Predictions of a model fitted to DFT for materials that may not exist (not simulated directly).

When KRb2TlNd4Se8 (C2/m) (temperature: 300) is calculated with ML-r2SCAN+rVV10, the r2SCAN-BTE orientationally averaged lattice thermal conductivity at 300 K in the isotopically pure limit is 1.19 W/(m K). When a KBr(100)/tetragonal HfO₂(001) junction is calculated with ML-r2SCAN+rVV10 (remark: this method failed a lab check), the work of separation (WoS) is 0.35 J/m². When C2/m CuAl(001) on F-43m ZnS(110) is calculated with ML-r2SCAN+rVV10 (remark: this method failed a lab check), the work of separation (WoS) is 1.11 J/m². We ran ML-DFT (r2SCAN) on tetragonal Eu₂Nb₆In₉FeAu₂ (P4̄m2) and found that its enthalpy of formation is -0.22 eV/atom. We ran ML-DFT (r2SCAN) on orthorhombic Rh₈Al (Fmmm) and found that its plasma energy ħω_p is 4.56 eV. When rhombohedral Mn₄Te₃SeF₈ (R3̄m) is calculated with ML-r2SCAN+U+rVV10, the plasma energy ħω_p is 3.44 eV. When orthorhombic ZnFe₇Si₄O₁₆ (Pmn2₁) is calculated with ML-r2SCAN+U (remark: without LO-TO splitting), the top zone-centre optical mode is 1003 cm-1. We ran ML-DFT (r2SCAN) on trigonal Ti₁₅Re₁₂Ir₂Pd₂Ru (P3̄m1) and found that its estimated bandgap is 0.00 eV. We ran ML-hybrid DFT (HSE06) on tetragonal K₂FeF₅ (P4/mmm) and found that its high-frequency dielectric constant is 2.01. When orthorhombic Y₃Ta₄N₄ (Ibam) is calculated with ML-r2SCAN, quasi-harmonic to first order, the r²SCAN orientation-averaged coefficient of linear thermal expansion at 300 K is 6.0 ppm/°C. When the junction between GaAs and Al₀.₃₇₅Ga₀.₆₂₅P, coherently strained to (001)-oriented GaAs is calculated with ML-HSE06+SOC (remark: this method failed a lab check), the barrier height for electrons going from the first layer to the second layer is -0.06 eV. We ran ML-r2SCAN+rVV10 on orthorhombic Mg₂YSbN₄ (Pmn2₁) and found that its estimated bandgap is 2.20 eV.